# Values estimated by a neural network for materials that may not exist

When Ga$_{2}$TeTl (Cmcm) is calculated with ML-DFT-r2SCAN, the −ε$_{1}$/ε$_{2}$ at 633 nm is 0.05.

We ran ML-r2SCAN+rVV10 on Cd$_{5}$S$_{4}$Se (P2/m) and found that its m$_{h}$* (∥ c) is 1.35 m₀.